# Predictions of a model fitted to DFT for known or invented materials

With ML-r2SCAN, we obtain for Hf3BeB5 (space group R32) a bulk resistivity at room temperature of 8.1 μΩ-cm.
Calculations on YAgSn (space group P63mc) with ML-PBEsol + spin-orbit coupling yield a bulk resistivity at room temperature of 29.8 μΩ-cm.
Calculations on As1 Sc2 Te1 (space group P63/mmc, hexagonal) with ML-r2SCAN yield a bulk resistivity at room temperature of 27.5 μΩ-cm.
Calculations on Ni1 P1 Sr1 (space group Pnma, orthorhombic) with ML-r2SCAN yield a bulk resistivity at room temperature of 66 μΩ-cm.
Calculations on N5 Ni1 Sr4 (space group C2/m, monoclinic) with ML-r2SCAN yield a bulk resistivity at room temperature of 98 μΩ-cm.
Calculations on InPtAl2 (space group Cmcm) with ML-r2SCAN yield a bulk resistivity at room temperature of 13.3 μΩ-cm.
With ML-PBEsol + spin-orbit coupling, we obtain for B2 Ir3 Y1 (space group P6/mmm, hexagonal) a bulk resistivity at room temperature of 51 μΩ-cm.
With ML-PBEsol, we obtain for Al1 B3 S3 Se6 Zr8 (space group P-3m1, trigonal) a bulk resistivity at room temperature of 49 μΩ-cm.
Calculations on Nb4 Pd9 Pt9 Sc2 (space group F-43m, cubic) with ML-PBEsol yield a bulk resistivity at room temperature of 45.0 μΩ-cm.
Calculations on Cr2 Nd1 Si2 (space group I4/mmm, tetragonal) with ML-r2SCAN yield a bulk resistivity at room temperature of 38.0 μΩ-cm.
Calculations on CsCl-type HoZn with ML-r2SCAN yield a bulk resistivity at room temperature of 37.2 μΩ-cm.
Calculations on Ag1 Sc1 Sn1 (space group P63mc, hexagonal) with ML-PBEsol yield a bulk resistivity at room temperature of 31.8 μΩ-cm.
With ML-r2SCAN, we obtain for Ca2 Ga1 Sb1 (space group Cmcm, orthorhombic) a bulk resistivity at room temperature of 90 μΩ-cm.
Calculations on NbNiB (space group Pnma) with ML-PBEsol yield a bulk resistivity at room temperature of 36.3 μΩ-cm.
With ML-r2SCAN, we obtain for Ba2 S1 Se3 Ti1 (space group Immm, orthorhombic) a bulk resistivity at room temperature of 91 μΩ-cm.
Calculations on Cu1 Ir3 Ni3 Pd3 Rh2 (space group Amm2, orthorhombic) with ML-r2SCAN yield a bulk resistivity at room temperature of 27.4 μΩ-cm.
Calculations on Hf1 Tl1 (space group Pm-3m, cubic) with ML-PBEsol + spin-orbit coupling yield a bulk resistivity at room temperature of 29.7 μΩ-cm.
Calculations on In1 Mo2 N1 (space group I4/mmm, tetragonal) with ML-r2SCAN yield a bulk resistivity at room temperature of 46.1 μΩ-cm.
Calculations on MgCo8Ni24BIr2Ru (space group P4/mmm) with ML-r2SCAN yield a bulk resistivity at room temperature of 14.8 μΩ-cm.
Calculations on Mo2 Ru4 Sc1 W1 Y2 (space group Amm2, orthorhombic) with ML-r2SCAN yield a bulk resistivity at room temperature of 64 μΩ-cm.
Calculations on Co1 P1 Rh1 (space group Pnma, orthorhombic) with ML-r2SCAN yield a bulk resistivity at room temperature of 52 μΩ-cm.
Calculations on Ta5Sb3 (space group I4/mcm) with ML-r2SCAN yield a bulk resistivity at room temperature of 95 μΩ-cm.
With ML-r2SCAN, we obtain for Sc5NS5 (space group C2/m) a bulk resistivity at room temperature of 33.5 μΩ-cm.
Calculations on Cr2 Mo1 N2 Ta2 (space group P4/mmm, tetragonal) with ML-r2SCAN yield a bulk resistivity at room temperature of 22.2 μΩ-cm.
Calculations on Cs2 Pd1 Rh2 (space group Immm, orthorhombic) with ML-r2SCAN yield a bulk resistivity at room temperature of 40.6 μΩ-cm.
Calculations on In1 Mg1 Sr6 (space group I4/mmm, tetragonal) with ML-r2SCAN yield a bulk resistivity at room temperature of 35.8 μΩ-cm.
Calculations on Cu2 Mg1 Y2 (space group P4/mbm, tetragonal) with ML-r2SCAN yield a bulk resistivity at room temperature of 56 μΩ-cm.
With ML-r2SCAN, we obtain for SrAl9Hg4 (space group I4/mcm) a bulk resistivity at room temperature of 25.3 μΩ-cm.
Calculations on Hf1 Ir6 Mo5 (space group P3m1, trigonal) with ML-r2SCAN yield a bulk resistivity at room temperature of 24.9 μΩ-cm.
With ML-r2SCAN, we obtain for Cu3 Hg3 Pd3 Pt2 Zn6 (space group F-43m, cubic) a bulk resistivity at room temperature of 12.5 μΩ-cm.
With ML-r2SCAN, we obtain for Bi1 Na1 (space group P4/nmm, tetragonal) a bulk resistivity at room temperature of 33.4 μΩ-cm.
Calculations on C3 Se1 Zr4 (space group P2/c, monoclinic) with ML-r2SCAN yield a bulk resistivity at room temperature of 26.3 μΩ-cm.